A fitted model's guesses for materials that may not exist (not first-principles results)

With ML-r2SCAN, we obtain for the (121) Ca2Rh3Sn5 surface in Ibam a hydrogen adsorption energy calculated with the r²SCAN functional of -0.35 eV.
Calculations on the (111) BN3Sc3Zr surface in Pm-3m with ML-RPBE yield a RPBE adsorption energy of H of -1.09 eV.
Calculations on the (100) Al4BaSm surface in F-43m with ML-RPBE yield a DFT-RPBE NH adsorption energy of -0.74 eV.
Calculations on the (01-18) C5CuHfS3Ta4 surface in R-3m with an ML model of the study of adsorption in HSE06+D4 (starting from r2SCAN's structures) yield a sulfur adsorption energy E_ads at the HSE06-D4 level of -1.16 eV.
With ML-RPBE, we obtain for the (210) surface of MnPd2Cu in Fm-3m a RPBE adsorption energy of H of -0.24 eV.
Calculations on the (001) surface of TiSiO4 in Cmmm with ML-r2SCAN yield a r²SCAN adsorption energy of OH of 1.44 eV.
With ML-RPBE, we obtain for the (011) surface of MnInFeAg in Pnma a RPBE adsorption energy of S of -1.59 eV.
With ML-r2SCAN, we obtain for the (101) B6CeCr2 surface in Immm a r²SCAN adsorption energy of H2O of -0.85 eV.
With ML-RPBE, we obtain for the (10-12) CuSr surface in P63/mmc a RPBE adsorption energy of C of 3.17 eV.
With ML-r2SCAN, we obtain for the (001) surface of Nb2V3Sb9 in P4/n a r²SCAN adsorption energy of NH3 of -0.60 eV.
Calculations on the (31-1) C3Pt2V2 surface in C2/m with ML-RPBE yield a RPBE adsorption energy of N of -0.07 eV.
Calculations on the (131) surface of CaTh5 in Cmmm with an ML model of the study of adsorption in HSE06+D4 (starting from r2SCAN's structures) yield an oxygen adsorption energy E_ads at the HSE06-D4 level of -3.24 eV.